Estimates, from a fitted model

Each compound, then its ML-estimated elastic stiffness constant C11 [GPa]
ZrHf3Dy2O11 is 310
Rb3.816Li0.954Te4 is 25
Tl3PS3 is 32
RhAl3 is 250
AgMnF3 is 120
CuNiBPbF11 is 56
CoCu3S9Ta2 is 76
Ge3As4 (P63/m) is 72
Lu2Ag3I3F24 is 38
In5Ni2Zr (I4/mmm) is 160
Au5Gd2Cl21 is 28
Dy0.95Hf0.05 is 72
Ti0.37V0.63 (Im-3m) is 160
YbNa3 is 13
VBr is 50
Zr0.99Hf0.01Br2.87 is 32